Estimated by a model fitted to DFT

- SrAg$_{5}$(10$\bar{1}$0)/ScSb(100) stack: ML-r2SCAN+rVV10 work of interfacial separation 1.24 J/m^2
- PtSi(101)/GaAs(110) stack: ML-r2SCAN+rVV10 (remark: this method failed a lab check: work of separation) work of interfacial separation 1.41 J/m^2
- TlInS$_{2}$(10$\bar{1}$2)/BaO(100) stack: ML-r2SCAN+rVV10 work of interfacial separation 0.51 J/m^2
- HfSi$_{2}$(010)/YCu$_{5}$(0001) stack: ML-r2SCAN+rVV10 work of interfacial separation 3.48 J/m^2
- Nb$_{5}$N$_{6}$(0001)/V$_{2}$GaC(0001) stack: ML-r2SCAN+rVV10 work of interfacial separation 2.41 J/m^2
- CdBr$_{2}$(0001) [4H polytype]/Zr$_{2}$N$_{2}$S(0001) stack: ML-r2SCAN+rVV10 work of interfacial separation 0.25 J/m^2
- I4/mmm TiAl3(001) on Pnma CoB(110): ML-r2SCAN+rVV10 work of interfacial separation 4.34 J/m^2
- Pd(111)/Ta$_{5}$Si$_{3}$(110) stack: ML-r2SCAN+rVV10 work of interfacial separation 4.9 J/m^2
- Pd$_{2}$Si(11$\bar{2}$1)/CrB$_{4}$(001) stack: ML-r2SCAN+rVV10 work of interfacial separation 3.23 J/m^2
- R-3m RbNdS2(10-14) on Pm-3m BaZrO3(110): ML-r2SCAN+rVV10 work of interfacial separation 0.8 J/m^2
- CuZn(110)/Sr-terminated SrSnO$_{3}$(010) interface: ML-r2SCAN+rVV10 (remark: this method failed a lab check: a work of adhesion's change between two substrates) work of separation (WoS) 0.8 J/m^2
- Ga(010)/diamond-type C(110) interface: ML-r2SCAN+rVV10 (remark: this method failed its lab check) work of separation (WoS) 3.19 J/m^2
- HoTe(100)/MgB$_{2}$(10$\bar{1}$1) stack: ML-r2SCAN+rVV10 work of interfacial separation 1.3 J/m^2
- I4/mmm Pr2O2Te(103) on R-3m KYS2(10-14): ML-r2SCAN+rVV10 work of interfacial separation 0.97 J/m^2
- P63/mmc Nb2GaC(0001) on Fm-3m Pt(111): ML-r2SCAN+rVV10 work of interfacial separation 6.01 J/m^2
- Ti$_{3}$AlN(100)/NiSi(011) stack: ML-r2SCAN+rVV10 work of interfacial separation 2.94 J/m^2
- Cu(111)/BeTe(110) stack: ML-r2SCAN+rVV10 (remark: this method failed a lab check: work of separation) work of interfacial separation 1.14 J/m^2
- Nb$_{3}$Sn(110)/B$_{6}$As(10$\bar{1}$1) stack: ML-r2SCAN+rVV10 (remark: this method failed a lab check: work of separation) work of interfacial separation 5.2 J/m^2
- NaBr(110)/CuRhO$_{2}$(01$\bar{1}$2) stack: ML-r2SCAN+rVV10 work of interfacial separation 1.13 J/m^2
- SrAgP(10$\bar{1}$0)/Cu$_{2}$CdSiTe$_{4}$(001) stack: ML-r2SCAN+rVV10 work of interfacial separation 0.77 J/m^2
- CuCl(110)/CuInS$_{2}$(110) stack: ML-r2SCAN+rVV10 work of interfacial separation 0.89 J/m^2
- Y$_{2}$Ti$_{2}$O$_{7}$(100)/BaS$_{3}$(001) stack: ML-r2SCAN+rVV10 work of interfacial separation 0.85 J/m^2
- LaPd$_{3}$(100)/Rh(100) stack: ML-r2SCAN+rVV10 work of interfacial separation 4.14 J/m^2
- YPt$_{3}$(100)/RuO$_{2}$(110) stack: ML-r2SCAN+rVV10 work of interfacial separation 2.95 J/m^2